# Learned estimates of DFT results for materials that may not exist

hexagonal ZnO (10-10) deposited on tetragonal BaTe2 (112) was studied in ML-r2SCAN+rVV10 with HSE06 band edges, where its valence offset (film less substrate) equals -2.3 eV.